Machine-learning estimates, not calculations

Formula, Method, Remark, Result
P63/mmc Cr2AlC(10-10) on F-43m HoNiSb(110), ML-r2SCAN+rVV10, this method failed a lab check: work of separation, work of separation (WoS) 1.88 J/m^2
TiB (210) (Pnma)/NbN (100) (Fm-3m) interface, ML-r2SCAN+rVV10, -, work of separation (WoS) 4.06 J/m^2
P63/mmc Mo2GaC(0001) on Pnma Cr3C(010), ML-r2SCAN+rVV10, -, work of separation (WoS) 6.42 J/m^2
Cmce CoGe2(110) on Pnma SrZrO3(010), ML-r2SCAN+rVV10, this method failed a lab check: work of separation, work of separation (WoS) 1.47 J/m^2
Ti (0001) on a LaGaO3 (010) substrate, ML-r2SCAN+rVV10, this method failed a lab check: a work of adhesion's change between two substrates, interfacial cleavage energy 4.89 J/m^2
Co(0001) on Sb2O3(100) (valentinite structure), ML-r2SCAN+rVV10, this method failed a lab check: a work of adhesion's change between two substrates, interfacial cleavage energy 0.67 J/m^2
MoSi2 (001) (I4/mmm)/ZnTe (110) (F-43m) interface, ML-r2SCAN+rVV10, this method failed a lab check: work of separation, work of separation (WoS) 0.91 J/m^2
TaB2 (10-12) (P6/mmm)/ZrAl3 (001) (I4/mmm) interface, ML-r2SCAN+rVV10, -, work of separation (WoS) 3.33 J/m^2
ZrGe (001) (Pnma)/Fe (100) (Im-3m) interface, ML-r2SCAN+rVV10, -, work of separation (WoS) 2.94 J/m^2
C (111) (Fd-3m)/SrZn2As2 (0001) (P-3m1) interface, ML-r2SCAN+rVV10, -, work of separation (WoS) 0.69 J/m^2
P63/mmc CuS(0001) on P-3m1 ThCu2P2(10-11), ML-r2SCAN+rVV10, this method failed a lab check: work of separation, work of separation (WoS) 1.38 J/m^2
LaMg (110) (Pm-3m)/HfRu (110) (Pm-3m) interface, ML-r2SCAN+rVV10, -, work of separation (WoS) 2.71 J/m^2
MgSb2O6 (101) (P4_2/mnm)/LiZnN (110) (F-43m) interface, ML-r2SCAN+rVV10, -, work of separation (WoS) 1.74 J/m^2
Fm-3m YH2(110) on P-6m2 TaN(10-11), ML-r2SCAN+rVV10, -, work of separation (WoS) 3.04 J/m^2
Pa (110) (I4/mmm)/Sr (10-10) (P6_3/mmc) interface, ML-r2SCAN+rVV10, -, work of separation (WoS) 1.63 J/m^2
VTc (111) (Pm-3m)/B (10-11) (R-3m) interface, ML-r2SCAN+rVV10, this method failed a lab check: work of separation, work of separation (WoS) 4.45 J/m^2
Ag (111) on a Sn-terminated Ti2SnC (0001) substrate, ML-r2SCAN+rVV10, "this method has passed no lab check, and failed one on pairs that react", interfacial cleavage energy 1.77 J/m^2
Pm-3m YB6(111) on Pm-3m Ni3Ge(111), ML-r2SCAN+rVV10, -, work of separation (WoS) 2.68 J/m^2
PrMg (110) (Pm-3m)/Pt3Ge (112) (I4/mcm) interface, ML-r2SCAN+rVV10, -, work of separation (WoS) 3.91 J/m^2
TiSi2 (001) (Fddd)/CuI (111)A (F-43m) interface, ML-r2SCAN+rVV10, this method failed a lab check: work of separation, work of separation (WoS) 1.11 J/m^2
NbAu2 (10-10) (P6/mmm)/ZnIn2Te4 (100) (I-4) interface, ML-r2SCAN+rVV10, this method failed a lab check: work of separation, work of separation (WoS) 1.88 J/m^2
MoGe2 (100) (Pnma)/ScAs (100) (Fm-3m) interface, ML-r2SCAN+rVV10, -, work of separation (WoS) 1.28 J/m^2
TiB (101) (Pnma)/PbS (100) (Fm-3m) interface, ML-r2SCAN+rVV10, this method failed a lab check: work of separation, work of separation (WoS) 3.24 J/m^2
W(110) on NbB(111) (CrB structure), ML-r2SCAN+rVV10, "this method has passed no lab check, and failed one on pairs that react", interfacial cleavage energy 5.25 J/m^2